Surrogate-model predictions

film of CuCrO₂(1-102) (R-3m) on SnO₂(101) (P4₂/mnm)
functional: ML-predicted r2SCAN+rVV10
work per unit area to separate the interface into two free surfaces: 1.39 J m⁻²

P63/mmc MoTe2(0001) on R-3m Sr2NI(0001)
functional: ML-predicted r2SCAN+rVV10
work per unit area to separate the interface into two free surfaces: 0.18 J m⁻²

Pm-3m HoRh(100) on F-43m CdTe(100)
functional: ML-predicted r2SCAN+rVV10
remark: this method failed a lab check: work of separation
work per unit area to separate the interface into two free surfaces: 2.29 J m⁻²

P63/mcm Hf5Al3N(10-10) on F-43m Li2AgSb(110)
functional: ML-predicted r2SCAN+rVV10
remark: this method failed a lab check: work of separation
work per unit area to separate the interface into two free surfaces: 1.98 J m⁻²

film of Cu(111) (Fm-3m) on K₂O(110) (Fm-3m)
functional: ML-predicted r2SCAN+rVV10
remark: this method failed a lab check: work of separation
work per unit area to separate the interface into two free surfaces: 0.97 J m⁻²

film of MoTe₂(0001) (P6₃/mmc) on PbZrO₃(011) (Pbam)
functional: ML-predicted r2SCAN+rVV10
work per unit area to separate the interface into two free surfaces: 0.31 J m⁻²

C2/m Nb2Se(001) on Fm-3m Ag(110)
functional: ML-predicted r2SCAN+rVV10
work per unit area to separate the interface into two free surfaces: 1.21 J m⁻²

film of SnO(001) (P4/nmm) on NaAlF₄(010) (Cmcm)
functional: ML-predicted r2SCAN+rVV10
work per unit area to separate the interface into two free surfaces: 0.19 J m⁻²

film of IrP₃(100) (Im-3) on Rb₂Se₃(010) (Cmc2₁)
functional: ML-predicted r2SCAN+rVV10
work per unit area to separate the interface into two free surfaces: 0.6 J m⁻²

film of PtCoO₂(0001) (R-3m) on CuBS₂(103) (I-42d)
functional: ML-predicted r2SCAN+rVV10
remark: this method failed a lab check: work of separation
work per unit area to separate the interface into two free surfaces: 3.29 J m⁻²

film of Hf₅Ge₃(10-10) (P6₃/mcm) on MoB(001) (I4₁/amd)
functional: ML-predicted r2SCAN+rVV10
work per unit area to separate the interface into two free surfaces: 4.53 J m⁻²

C2/c NdNbO4(22-1) on Cmcm MgTi2O5(001)
functional: ML-predicted r2SCAN+rVV10
work per unit area to separate the interface into two free surfaces: 1.43 J m⁻²

film of K₂Te(110) (Fm-3m) on LaScO₃(100) (Pnma)
functional: ML-predicted r2SCAN+rVV10
work per unit area to separate the interface into two free surfaces: 0.81 J m⁻²

film of Ge(110) (Fd-3m) on Pb₃O₄(100) (Pbam)
functional: ML-predicted r2SCAN+rVV10
work per unit area to separate the interface into two free surfaces: 1.79 J m⁻²

Fm-3m Rb2O(111) on F-43m GaAs(100)
functional: ML-predicted r2SCAN+rVV10
work per unit area to separate the interface into two free surfaces: 0.51 J m⁻²

film of Sb(0001) (R-3m) on RbHoSe₂(0001) (R-3m)
functional: ML-predicted r2SCAN+rVV10
remark: this method failed a lab check: work of separation
work per unit area to separate the interface into two free surfaces: 0.22 J m⁻²

film of Ag₃Sn(100) (Pmmn) on AlB₂(0001) (P6/mmm)
functional: ML-predicted r2SCAN+rVV10
work per unit area to separate the interface into two free surfaces: 2.03 J m⁻²

film of Co(110) (Fm-3m) on KBrO₃(11-20) (R3m)
functional: ML-predicted r2SCAN+rVV10
remark: this method failed a lab check: work of separation
work per unit area to separate the interface into two free surfaces: 3.07 J m⁻²

film of VFeSb(110) (F-43m) on SrZrO₃(110) (Pm-3m)
functional: ML-predicted r2SCAN+rVV10
work per unit area to separate the interface into two free surfaces: 2.14 J m⁻²

P213 PtAl(110) on Pbam Ti9Se2(010)
functional: ML-predicted r2SCAN+rVV10
work per unit area to separate the interface into two free surfaces: 2.46 J m⁻²

Bi(0001)/orthorhombic perovskite-type NaTaO₃(001) interface
functional: ML-predicted r2SCAN+rVV10
remark: this method failed a lab check: a work of adhesion's change between two substrates
reversible work per unit area to separate the interface into two free surfaces: 0.33 J m⁻²

Fm-3m Au(100) on Pm-3m Fe4N(100)
functional: ML-predicted r2SCAN+rVV10
work per unit area to separate the interface into two free surfaces: 3.9 J m⁻²

film of Mo₃Si(100) (Pm-3n) on Nb₃Si₂(100) (P4/mbm)
functional: ML-predicted r2SCAN+rVV10
work per unit area to separate the interface into two free surfaces: 4.66 J m⁻²

film of NbGa₃(001) (I4/mmm) on WC(11-20) (P-6m2)
functional: ML-predicted r2SCAN+rVV10
work per unit area to separate the interface into two free surfaces: 3.74 J m⁻²

P63/mmc WB2(0001) on F-43m AlP(111)B
functional: ML-predicted r2SCAN+rVV10
remark: this method failed a lab check: work of separation
work per unit area to separate the interface into two free surfaces: 3.65 J m⁻²

film of KCl(110) (Fm-3m) on KH(110) (Fm-3m)
functional: ML-predicted r2SCAN+rVV10
work per unit area to separate the interface into two free surfaces: 0.29 J m⁻²

film of CoAl(110) (Pm-3m) on TlBiS₂(0001) (R-3m)
functional: ML-predicted r2SCAN+rVV10
remark: this method failed a lab check: work of separation
work per unit area to separate the interface into two free surfaces: 0.78 J m⁻²

film of GaN(110) (F-43m) on Na₂PtO₂(001) (Immm)
functional: ML-predicted r2SCAN+rVV10
work per unit area to separate the interface into two free surfaces: 1.96 J m⁻²

film of Ag(100) (Fm-3m) on NdSe(100) (Fm-3m)
functional: ML-predicted r2SCAN+rVV10
work per unit area to separate the interface into two free surfaces: 1.34 J m⁻²

film of Cu₂WS₄(001) (I-42m) on Sr₂Sn(001) (Pnma)
functional: ML-predicted r2SCAN+rVV10
work per unit area to separate the interface into two free surfaces: 0.75 J m⁻²

film of Ta₃AlC₂(0001) (P6₃/mmc) on Dy(10-10) (P6₃/mmc)
functional: ML-predicted r2SCAN+rVV10
work per unit area to separate the interface into two free surfaces: 3.27 J m⁻²

film of Ag(111) (Fm-3m) on YAg(110) (Pm-3m)
functional: ML-predicted r2SCAN+rVV10
work per unit area to separate the interface into two free surfaces: 2.27 J m⁻²